Approximate values: calculated results with some random noise added.

Method: approximate DFT-r2SCAN; property: substitutional impurity energy on the indium site in the second atomic plane of In0.5Ga0.5As, referenced to the principal interface site; structure: Sn in place of Ga or In at the interface of In0.5Ga0.5As on InP(001) (1.43×10¹⁴ per cm²); value: about 0.00 eV.
Applied to the lanthanum(111)/B-terminated CuAl2-type ditantalum boride (001) interface, approximate r2SCAN+rVV10 gives the ideal work of separation as 3.2 J m-2.
For the hole barrier from the film into the substrate of the R-3m boron suboxide (0001)/P2/c indium niobate (010) interface, approximate r2SCAN+rVV10 with HSE06 band edges yields 1.61 eV.
The unrelaxed work of separation obtained with approximate DFT-r2SCAN for BaTa on amorphous SiO2 (remark: a learned potential made the glass) is about 2.49 J m-2.
If approximate DFT-HSE06 is used for F on O's site next to Nb on Ti's site in tetragonal SrTiO3 (I4/mcm) (remark: sensitive to the host's soft mode; the perfect host can distort, which the reference lacks), the resulting binding energy ((F_O-Nb_Ti)²⁺ formed from F_O⁺ + Nb_Ti⁺, positive means attraction) is about -0.45 eV.
Q: What is the approximate DFT-HSE06 binding energy (neutral defects, positive means attraction) for an O self-interstitial adjacent to a Si atom occupying an Y lattice site in cubic Y2O3 (remark: the host may rearrange around Si_Y–O_i(0))? A: about 2.8 eV.
According to approximate DFT-HSE06, the binding energy ((Ge_Al-Zn_Al)⁰ formed from Ge_Al⁺ + Zn_Al⁻, positive means attraction) for a Zn atom occupying an Al lattice site adjacent to a Ge atom occupying an Al lattice site in α-Al2O3 (R-3c, rhombohedral) equals about 0.93 eV.
In approximate DFT-r2SCAN, the lowest energy found relative to the nearest-neighbour configuration for defects 4.77 Å apart in charge state +1 associated with N on O's site next to W on Hf's site in HfZrO4 (Pc, an ordered alloy) (remark: a level of N_O–W_Hf may be missing) is about 1.66 eV.
For interstitial P (P_i) diffusion in ZnTe (F-43m, cubic, zinc-blende, charge state +1), the three-dimensional migration energy expected from approximate DFT-HSE06 is 0.7 eV.
Approximate DFT-HSE06 predicts the three-dimensional migration energy for Mn migration by the interstitial mechanism in GaSb (F-43m, zinc-blende, charge +1, unpaired electrons: 4) to be about 0.16 eV.
Based on approximate DFT-HSE06, the (5+/7+) transition level above the valence band for a Sc atom occupying a Hf lattice site adjacent to a S atom occupying an O lattice site in monoclinic HfO2 (remark: the host may rearrange around S_O–Sc_Hf(+7); S_O–Sc_Hf(+7) may not be converged; S_O–Sc_Hf(+5) may not be converged; a level of S_O–Sc_Hf may be missing) is estimated at 0.9 eV.
Within approximate DFT-r2SCAN, the barrier to migration in the [0 1 0] direction for interstitial Au (Au_i) diffusion in Al2O3 (C2/m, monoclinic, θ-phase, charge state +1) comes to about 0.7 eV.
Note on P migration by the interstitial mechanism in SiGe (F-43m, ordered zinc-blende, charge +1): three-dimensional migration energy with approximate DFT-r2SCAN is about 0.09 eV.
The value we adopt for the approximate HSE06+SOC ΔΦBn of C in a void of the film (site 1, with no as neighbours) at a contact of amorphous Ti0.33Si0.67 on Si, sample 4 is about -0.1 eV.
According to approximate HSE06+SOC, the electron barrier from the first layer into the second layer for the In0.375Al0.375Ga0.25As/In0.8125Ga0.1875As0.75P0.25 interface, (110) orientation, at the in-plane lattice constant of InP equals -0.55 eV.
Checked the approximate DFT-r2SCAN metastable (3-/2-) triple acceptor level above the valence band for an O self-interstitial adjacent to interstitial H in alpha-Al2O3 (remark: the host may rearrange around H_i–O_i(-3)) and got about 4.3 eV.
This section concerns Ti migration by the vacancy mechanism in Pt (Fm-3m, fcc, on Pt's site, paired with a vacancy of Pt) (remark: The lowest form has the vacancy as far from the guest as the definition allows, so they may repel, and be kept together only by the definition), whose formation energy of a vacancy in approximate DFT-r2SCAN is 0.6 eV.
